Estimated by a model fitted to DFT

* Pm-3m KMgH3(100) on F-43m VFeSb(110): ML-predicted r2SCAN+rVV10 work of interfacial separation 0.85 J m-2
* Sr2Ge(100) (Pnma) with a SiO2(10-10) (P3_221) overlayer: ML-predicted r2SCAN+rVV10 work of interfacial separation 2.44 J m-2
* InSe(0001) (R3m) with an AlInP2(100) (P-4m2) [zincblende (110)] overlayer: ML-predicted r2SCAN+rVV10 work of interfacial separation 0.21 J m-2
* Si2CN4(100) (Aea2) with a Fe2B(001) (I4/mcm) overlayer: ML-predicted r2SCAN+rVV10 (remark: this method failed a lab check: work of separation) work of interfacial separation 1.8 J m-2
* P63/mmc Ti2AlC(0001) on Pnma Cr3C(011): ML-predicted r2SCAN+rVV10 work of interfacial separation 4.71 J m-2
* Ti2AlN(0001) (P6_3/mmc) with a LiPd(10-10) (P-6m2) overlayer: ML-predicted r2SCAN+rVV10 work of interfacial separation 4.14 J m-2
* InSe(0001) (P6_3/mmc) with a CuAl2(110) (I4/mcm) overlayer: ML-predicted r2SCAN+rVV10 (remark: this method failed a lab check: work of separation) work of interfacial separation 0.47 J m-2
* VB(111) (Cmcm) with a ZrC(100) (Fm-3m) overlayer: ML-predicted r2SCAN+rVV10 work of interfacial separation 3.63 J m-2